Machine-learning estimates, not calculations

| Compound | Theory | Ideal work of separation (W$_{sep}$) [J/m²] |
|---|---|---|
| MgI$_2$(0001) [P$\bar{3}$m1] on a Cu$_2$SiS$_3$(010) [Cc] substrate | estimated r2SCAN+rVV10 | 0.2 |